Surrogate-model predictions (not first-principles results)

Formula; Space group; Method; Electrical resistivity at 300 K [uOhm cm]
Ca2MgZn7Cu2; P63mc; ML-DFT-r2SCAN; 18.7
hexagonal Rh9InMn6Tb2; No. 191; ML-DFT-PBEsol; 44.3
tetragonal Ir4Nb3Mg; No. 123; ML-DFT-r2SCAN; 19.5
cubic Ag8CuIn3PuCe3; No. 225; ML-DFT-r2SCAN; 64
MnRh2Al4; P4/mmm; ML-DFT-r2SCAN; 15.8
Hf2SiGe; Fm-3m; ML-DFT-r2SCAN; 26.1
hexagonal Nb6C5; No. 187; ML-DFT-r2SCAN; 45.2
orthorhombic CoMgGe; No. 62; ML-DFT-r2SCAN; 36.5
Fe2ZnBi3; R-3m; ML-DFT-r2SCAN; 63
rhombohedral Zr3TcGe3Ru3C; No. 166; ML-DFT-r2SCAN; 81
Ni5AlSi; P4/mmm; ML-DFT-PBEsol; 14.4
hexagonal Pt3Co3Rh2; No. 194; ML-DFT-r2SCAN; 10.1
orthorhombic Bi6Ca2Sr; No. 65; ML-PBEsol with spin–orbit coupling; 54
orthorhombic Rh2B; No. 62; ML-DFT-r2SCAN; 62
orthorhombic InCe6LaN8; No. 65; ML-DFT-r2SCAN; 96
tetragonal W5Mo2Ta10Sc2N5; No. 129; ML-DFT-r2SCAN; 18.0